Neural-network predictions for known or invented materials

When the tetragonal Hf8Cu5Pb2(100) surface (P4_2/mnm, #136) is calculated with ML-DFT (r2SCAN), the work function Φ is 4.0 eV. We ran ML-DFT (r2SCAN) on the monoclinic Sc2Nb3C5(001) surface (C2/m, #12) and found that its work function Φ is 2.9 eV. We ran ML-DFT (r2SCAN) on the tetragonal Co2In(001) surface (I4/mmm, #139) and found that its work function Φ is 4.1 eV. We ran ML-DFT (r2SCAN) on the tetragonal ScRhPd5(100) surface (P4/mmm, #123) and found that its work function Φ is 4.5 eV. We ran ML-DFT (r2SCAN) on the tetragonal AgZn4O8(310) surface (I4/m, #87) and found that its work function Φ is 6.3 eV. When the tetragonal NdCo9In4(001) surface (I4/mcm, #140) is calculated with ML-DFT (r2SCAN), the work function Φ is 3.6 eV. We ran ML-DFT (r2SCAN) on the orthorhombic ZrHf2N2(011) surface (Immm, #71) and found that its work function Φ is 3.6 eV. We ran ML-DFT (r2SCAN) on the (131) surface of Bi5S6 (C2/m) and found that its work function Φ is 4.0 eV.